Machine-learning estimates, not calculations

Compound  Space group  Case  Theory  Energy barrier for diffusion (excluding formation) [eV]
TiO2  P42/mnm  Zn_Ti with a neighbouring V_Ti with charge -6, rutile  ML-r2SCAN  1.58